## monolayer BiOCl on ZrSiTe
ML-r²SCAN+rVV10 with HSE06 band edges results
remark: this method failed a lab check
Schottky barrier height for electrons: 0.2 eV

## CsGaH3 (C2/m), Rh on the Ga site
an ML model of the study of a defect (r²SCAN, against HSE06's band edges) results
remark: further charges may be stable
defect formation enthalpy at mid-gap EF under the growth conditions most favourable to the defect: 2.3 eV